At the ML-DFT-r2SCAN level, ordered Mg2Co2NiSb0.5As1.5 (P4/mmm) shows an interband contribution to ε_2 at 2 eV of 12.9.

According to ML-DFT-r2SCAN, Ga3Mg3Ba2Ge3 (P-62m) has an interband contribution to ε_2 at 2 eV of 25.3.

At the ML-DFT-r2SCAN level, In3Cu2Ca (R3m) shows an interband contribution to ε_2 at 2 eV of 22.1.

At the ML-DFT-r2SCAN level, Ga11Mn8Y (I4/mmm) shows an interband contribution to ε_2 at 2 eV of 21.2.

At the ML-DFT-r2SCAN level, Rh6PdGa9VLa12 (R-3m) shows an interband contribution to ε_2 at 2 eV of 20.3.

According to ML-DFT-r2SCAN, Al2Zn5Ag4 (P2/m) has an interband contribution to ε_2 at 2 eV of 27.0.

At the ML-DFT-r2SCAN level, ZnPtGaSc (F-43m) shows an interband contribution to ε_2 at 2 eV of 17.9.

At the ML-DFT-r2SCAN level, YScMgGa (P4mm) shows an interband contribution to ε_2 at 2 eV of 22.4.

At the ML-DFT-r2SCAN level, Y3RhPt2Cu2Sn (Amm2) shows an interband contribution to ε_2 at 2 eV of 14.5.

At the ML-DFT-r2SCAN level, ZnPtBa2 (Amm2) shows an interband contribution to ε_2 at 2 eV of 10.3.

At the ML-DFT-r2SCAN level, CeAuGe (P63/mmc) shows an interband contribution to ε_2 at 2 eV of 18.0.

At the ML-DFT-r2SCAN level, ZnAgLaSi2 (I-4m2) shows an interband contribution to ε_2 at 2 eV of 18.5.

According to ML-DFT-r2SCAN, Al6IrCa (P4/mmm) has an interband contribution to ε_2 at 2 eV of 13.7.

At the ML-DFT-r2SCAN level, Pb13Ni4Ba7 (P4/m) shows an interband contribution to ε_2 at 2 eV of 17.2.

At the ML-DFT-r2SCAN level, Ca25Mn5Ga12Si8 (Cmc21) shows an interband contribution to ε_2 at 2 eV of 17.1.

At the ML-DFT-r2SCAN level, Pt12Mn3Ti (P4/mmm) shows an interband contribution to ε_2 at 2 eV of 34.4.

At the ML-DFT-r2SCAN level, ZnPtGa2 (P21/c) shows an interband contribution to ε_2 at 2 eV of 25.3.

According to ML-DFT-r2SCAN, Ba2AuSi2 (C2/m) has an interband contribution to ε_2 at 2 eV of 11.2.

At the ML-DFT-r2SCAN level, Nb2ZnTe (P63/mmc) shows an interband contribution to ε_2 at 2 eV of 17.8.

At the ML-DFT-r2SCAN level, Mn6CoIr (P4/mmm) shows an interband contribution to ε_2 at 2 eV of 32.1.

At the ML-DFT-r2SCAN level, Ga4PdPtY2 (Amm2) shows an interband contribution to ε_2 at 2 eV of 20.0.

According to ML-DFT-r2SCAN, V2N (Pbcn) has an interband contribution to ε_2 at 2 eV of 27.8.

At the ML-DFT-r2SCAN level, ZrMg3N8 (P3m1) shows an interband contribution to ε_2 at 2 eV of 4.52.

According to ML-DFT-r2SCAN, ScCu2In (Pmma) has an interband contribution to ε_2 at 2 eV of 17.9.

According to ML-DFT-r2SCAN, Ca4Ti9Ni6Ge6Pd12 (P3m1) has an interband contribution to ε_2 at 2 eV of 24.0.

According to ML-DFT-r2SCAN, MgZr3Si8Ni2Pt6 (R3m) has an interband contribution to ε_2 at 2 eV of 16.9.

At the ML-DFT-r2SCAN level, Sn3RhPt4Ca2 (P-4m2) shows an interband contribution to ε_2 at 2 eV of 15.3.

According to ML-DFT-r2SCAN, Al4PdRhCa2 (Amm2) has an interband contribution to ε_2 at 2 eV of 8.5.

At the ML-DFT-r2SCAN level, AsTiPd4 (F-43m) shows an interband contribution to ε_2 at 2 eV of 26.4.

According to ML-DFT-r2SCAN, Zn16HfSb4S (C2/m) has an interband contribution to ε_2 at 2 eV of 33.4.

According to ML-DFT-r2SCAN, CaPdSn4 (P21/m) has an interband contribution to ε_2 at 2 eV of 21.3.

According to ML-DFT-r2SCAN, Ba2Pd6SiSb (R-3m) has an interband contribution to ε_2 at 2 eV of 15.3.